These calculated values have been blurred a little, so none is exact

* alpha-SnO [P4/nmm], Ga on Sn's site next to Na on Sn's site: approximate HSE06 transition level (0/-2) above Ev 0.26 eV
* ferroelectric orthorhombic hafnium(IV) oxide, vacancy–F defect pair (Vac_{Hf}–F_{O}): approximate HSE06 (remark: the host may rearrange around F_O–v_Hf(0); F_O–v_Hf can rearrange into a lower defect) acceptor level (0/-1) above Ev 2.26 eV
* α-quartz silicon(IV) oxide [P3₂21], Li–Ga defect pair (Liᵢ–Ga_{Si}): approximate HSE06 (remark: Ga_Si–Li_i(-2) can rearrange into a lower defect; the host may rearrange around Ga_Si–Li_i(-2); some electrons of Ga_Si–Li_i(-2) may be the host's own; Ga_Si–Li_i can rearrange into a lower defect) transition level (0/-2) above Ev 7.19 eV
* ordered Hf₀.₅Zr₀.₅O₂ [Pc], Sr–Sr defect pair (Sr_{Hf}–Sr_{Hf}), an ordered alloy: approximate HSE06 (remark: the host may rearrange around Sr_Hf–Sr_Hf(+1); a lower state of Sr_Hf–Sr_Hf(+1) may be missing; the host may rearrange around Sr_Hf–Sr_Hf(0)) donor level (+1/0) above Ev 0.59 eV